# Predictions of a model fitted to DFT for materials that may not exist

Compound & Method & Remark & Electron barrier [eV] \\
\hline
Ti$_{3}$Pt$_{5}$/AlGaN$_{2}$(000$\bar{1}$) contact & ML-r2SCAN with HSE06 band edges & this method failed a lab check & 2.0 \\
La$_{2}$Sn$_{5}$/Si(111) contact, with Be segregation & ML-r2SCAN with HSE06 band edges & this method failed a lab check & 0.5 \\
Mo$_{3}$Ga/AlGaSb$_{2}$(001) contact & ML-r2SCAN with HSE06 band edges & this method failed a lab check & 0.5 \\
VP$_{4}$/AlAs(001) contact & ML-r2SCAN with HSE06 band edges & this method failed a lab check & 1.0 \\